Learned estimates of DFT results for materials that may not exist:

[ML-DFT (r2SCAN)] rhombohedral Sr3AsPd2 in R3, rhombohedral: ion-clamped dielectric constant (r²SCAN) = 12.7
[ML-hybrid DFT (HSE06)] Cd3In2S6 in R3: high-frequency dielectric constant ε_∞ = 5.13
[ML-hybrid DFT (HSE06)] orthorhombic Ca3VN3 in Cmcm, orthorhombic: high-frequency dielectric constant ε_∞ = 6.44
[ML-DFT (r2SCAN)] orthorhombic Mg2Ti3V3O15 in Pbcn, orthorhombic: high-frequency dielectric constant ε_∞ = 5.50
[ML-DFT (r2SCAN)] Ta10Sn5Se12O18 in C2/m: ion-clamped dielectric constant (r²SCAN) = 7.75
[ML-hybrid DFT (HSE06)] rhombohedral Hg2Ni3TeO8 in R-3m, rhombohedral: high-frequency dielectric constant ε_∞ = 4.85
[ML-hybrid DFT (HSE06)] rutile-type vanadium(II) fluoride: high-frequency dielectric constant ε_∞ = 2.41
[ML-hybrid DFT (HSE06)] monoclinic CaBaYNbO6 in Cm, monoclinic: high-frequency dielectric constant ε_∞ = 4.05
[ML-DFT (r2SCAN)] tetragonal AgGaSe2 (silver gallium selenide) in I-42d, tetragonal: high-frequency dielectric constant ε_∞ = 7.85
[ML-r2SCANh] SrCaAl4O8 in Imm2: high-frequency dielectric constant ε_∞ = 2.77
[ML-DFT (r2SCAN)] trigonal LaIn(PO4)2 in P-3, trigonal: high-frequency dielectric constant ε_∞ = 3.11
[ML-r2SCAN+U] orthorhombic PbTiO3 (lead titanate) in Pbcm, orthorhombic: high-frequency dielectric constant ε_∞ = 4.90